Predictions of a model fitted to DFT (not simulated directly)

| Crystal | Space group | System | Method | Remark | Result |
|---|---|---|---|---|---|
| neodymium scandium arsenide Nd$_5$Sc$_3$As$_8$ | R$\bar{3}$m, No. 166 | - | ML-r2SCAN | - | density 5.98 g/cm³ |
| silver magnesium tin sulfide Ag$_2$MgSnS$_4$ | I$\bar{4}$, No. 82 | at 300 K | ML-r²SCAN+rVV10 | - | heat capacity weighted anharmonic linewidth percent of frequency 4.60 |
| CsBi(SeO$_4$)$_2$ | R$\bar{3}$, No. 148 | - | ML-r²SCAN shifted to the HSE06 gap + spin-orbit coupling | - | refractive index at 589 nm (across c) 1.83 |
| ferroelectric orthorhombic HfO$_2$(110)/Ga$_7$Te$_{10}$(01$\bar{1}$2) junction | - | - | ML-r²SCAN+rVV10 | - | shortest distance across 1.84 Å |
| copper zinc nickel fluoride CuZnNiF$_6$ | P4$_2$nm, No. 102 | - | ML-r²SCAN+U+rVV10 shifted to the HSE06 gap | - | refractive index at 589 nm (across c) 1.54 |
| intermetallic Ba$_3$Ga$_2$Sn$_{10}$Bi$_2$ | P$\bar{1}$, No. 2 | - | ML-r²SCAN+rVV10 | - | reflectance (633 nm) 64.8 % |
| ScGeAsO$_6$ | P312, No. 149 | - | ML-r2SCAN | - | elastic constant (C11) 405 GPa |
| Ta$_7$Al$_4$SiNi$_4$ | P$\bar{1}$, No. 2 | - | ML-r2SCAN | - | permittivity at 633 nm (ε2) 23.4 |
| Tl3Ga9O2Te13 | P-6 | - | ML-HSE06 | - | birefringence 0.063 |
| intermetallic La$_2$PtAu$_6$Zn | Cmmm, No. 65 | - | ML-r2SCAN | - | resistivity times mean free path along best axis 14.8 ×10⁻¹⁶ Ω m² |
| intermetallic IrFeSn$_4$ | P4/mmm, No. 123 | - | ML-r2SCAN | - | elastic constant (C11) 152 GPa |
| Cmc21 Ca3Ti2O7(100) on P-43m Cu3VSe4(100) | - | - | ML-r²SCAN+rVV10 with HSE06 band edges | - | conduction offset (film less substrate) 1.33 eV |
| intermetallic HfZn$_2$Al | Cmm2, No. 35 | - | ML-r2SCAN | - | mean sound speed 3.21 km/s |
| Pm-3m YPd3(100) on I4/mmm VNi3(112) | - | - | ML-r²SCAN+rVV10 | - | contact potential -0.34 eV |
| Co3SnGe3As | P-62m | - | ML-r2SCAN | - | elastic constant (C12) 98 GPa |
| intermetallic CaAgAu$_4$Ga$_2$ | R$\bar{3}$m, No. 166 | - | ML-r2SCAN | - | absorption of a small sphere in water (400 to 700 nm) 19.9 μm²/μm³ |
| sodium bismuth selenide NaBiSe$_2$ | R$\bar{3}$m, No. 166 | - | ML-r²SCAN+rVV10 and r²SCAN | - | electron Frohlich coupling 1.07 |
| HfTiZn$_3$GaCu | Cm, No. 8 | - | ML-r2SCAN | - | longitudinal sound speed 4.98 km/s |
| silver gold scandium oxide AgAuSc$_2$O$_4$ | Pna2$_1$, No. 33 | - | ML-r²SCAN+rVV10 shifted to the HSE06 gap | - | Abbe number 14.2 |
| Al2Au7 | C2/m | - | ML-r2SCAN | - | density 15.5 g/cm³ |
| RbIF6 | R-3m | - | ML-r²SCAN + spin-orbit coupling | - | valence spin splitting 0.00 meV |
| strontium rhodium silicide Sr$_2$RhSi | Amm2, No. 38 | - | ML-r2SCAN | - | formation energy with spin-orbit coupling -0.52 eV/atom |
| intermetallic HfCu$_2$ | I4/mmm, No. 139 | - | ML-r2SCAN | - | permittivity at 633 nm (ε1) 3.9 |
| Nd$_3$TeO$_6$(BO$_3$) | P4mm, No. 99 | - | ML-r2SCAN | - | largest longitudinal d 3.0 pC/N |
| intermetallic Nb$_2$Cu$_2$Al | P4/nmm, No. 129 | - | ML-r2SCAN | - | cohesive energy 5.02 eV/atom |
| Zr$_6$CON | P4$_2$nm, No. 102 | - | ML-r2SCAN | - | rms Fermi velocity 3.40 ×10⁵ m/s |
| amorphous Sn47La27N26 oxide | - | - | ML-r²SCAN with HSE06's shift | a learned potential made the glass; this method failed a lab check | refractive index at 633 nm 1.996 |
| Cd$_5$AuP$_2$O | Cmc2$_1$, No. 36 | - | ML-r²SCAN+rVV10 | - | Young's modulus 50 GPa |
| vanadium cadmium carbide V$_2$CdC | P6$_3$/mmc, No. 194 | - | ML-r2SCAN | - | largest atomic moment 0.40 μB |
| Ga$_2$SiGeH$_3$CO$_6$ | P$\bar{1}$, No. 2 | at 300 K | ML-r2SCAN | - | isochoric heat capacity 2.11 MJ/(m³ K) |
| NaI(100)/SnNb$_2$O$_6$(001) junction | - | - | ML-r²SCAN+rVV10 | - | shortest distance across 2.38 Å |
| AgCuNO$_4$ | P2$_1$/c, No. 14 | - | ML-r²SCAN and HSE06 | - | strongest infrared line 1331 cm-1 |